- rhombohedral Li$_7$MgIr$_4$Rh$_3$Si [R3m, no. 160]: ML-r²SCAN+rVV10 predicted bandgap 0.00 eV
- crystalline Nb$_3$ScC$_4$ in contact with a-Al$_2$O$_3$, with 2 interfacial O atoms per nm²: ML-r²SCAN (remark: a learned potential made the glass) W$_{sep}$ (unrelaxed) 3.01 J/m^2
- MgCd3SnPbS6 [P-1]: ML-r²SCAN and r²SCAN+rVV10 high-frequency dielectric constant 8.0
- Hg$_{0.0625}$Cd$_{0.8125}$Mg$_{0.125}$S$_{0.125}$Se$_{0.875}$/CdSe$_{0.25}$Te$_{0.75}$ heterojunction, coherently strained to (001)-oriented ZnTe: ML-HSE06+SOC (remark: this method failed a lab check) conduction-band offset (CdSe$_{0.25}$Te$_{0.75}$ minus Hg$_{0.0625}$Cd$_{0.8125}$Mg$_{0.125}$S$_{0.125}$Se$_{0.875}$) 0.40 eV
- orthorhombic Sc$_8$Fe$_2$Ag(011) surface [Imm2, no. 44]: an ML model of the study of adsorption in HSE06+D4 (starting from r²SCAN's structures) HSE06+D4 adsorption energy of hydrogen -1.29 eV
- Cd(10-10)/1L MoSSe (S side down) contact: ML-r²SCAN+rVV10 W$_{ad}$ (unrelaxed) 0.47 J/m^2
- monoclinic K$_2$SrCdF$_6$ [P2$_1$/c, no. 14]: ML-r²SCAN effective mass of holes 4.4 m_0
- AlP(110)–Ta$_3$B$_4$ interface: ML-r²SCAN interfacial energy 1.74 J/m^2
- tetragonal K$_4$Ge$_3$As$_5$(110) surface [P4$_1$22, no. 91]: ML-r²SCAN ionization potential 3.28 eV
- amorphous Ta53Nb39Hf8 oxide: ML-r²SCAN (remark: a learned potential made the glass) static dielectric constant 20.1
- a-Ge–Si–Te–S (6 at.% Ge, 8 at.% Si, 64 at.% Te and 22 at.% S): ML-r²SCAN+rVV10 (remark: a learned potential made the glass) formation energy per atom -0.06 eV per atom
- BaNb2O6 [Pbcn]: ML-r²SCAN r2SCAN-calculated ε$_{inf}$ 4.21
- Ti4MnPt5 [Pmmm]: ML-r²SCAN ω$_p$ 3.98 eV
- InAs/In$_{0.5}$Ga$_{0.5}$As$_{0.4375}$Sb$_{0.5625}$ heterojunction, coherently strained to (001)-oriented InP: ML-HSE06+SOC (remark: this method failed a lab check) conduction-band offset (In$_{0.5}$Ga$_{0.5}$As$_{0.4375}$Sb$_{0.5625}$ minus InAs) 0.52 eV
- orthorhombic SrLiAsO$_4$ [Cmcm, no. 63], Sr on the Li site: ML-DD-RSH-CAM (remark: further charges may be stable) (0/+) charge transition level above the VBM 7.09 eV
- a-Si$_{0.63}$Mg$_{0.22}$Ti$_{0.15}$O$_x$: ML-r²SCAN (remark: a learned potential made the glass) formation energy per atom -2.95 eV per atom
- monoclinic In$_2$O$_3$F$_6$ [Cm, no. 8]: ML-r²SCAN+rVV10 effective mass of holes 14.7 m_0
- cubic dilithium sulfide [Pn-3m, no. 224], substitutional Ni impurity at the Li site: ML-HSE (remark: further charges may be stable) (0/+) charge transition level above the VBM 1.93 eV
- orthorhombic ordered BaSi$_{0.25}$Ge$_{0.75}$Ag$_5$ [Pnma, no. 62], neutral Ba vacancy, Ba-rich: ML-r²SCAN energy of formation 3.05 eV
- amorphous Si71B20Al9 oxynitride with 48% N: ML-r²SCAN (remark: a learned potential made the glass) static dielectric constant 5.90
- orthorhombic NiIr$_5$(131) surface [Cmmm, no. 65]: ML-RPBE RPBE adsorption energy of S -1.87 eV
- monoclinic Ba$_3$PdPt [C2/m, no. 12]: ML-r²SCAN modulus of rigidity 9.8 GPa
- GaSb covered by a-Ga$_{0.5}$Hf$_{0.5}$O$_{1.5}$N$_{0.17}$: ML-r²SCAN with hybrid band edges (remark: a learned potential made the glass; this method failed a lab check) CBO (Ga$_{0.5}$Hf$_{0.5}$O$_{1.5}$N$_{0.17}$ relative to GaSb) 1.45 eV
- Y(OH)S [P21/m]: ML-r²SCAN high-frequency dielectric constant 4.58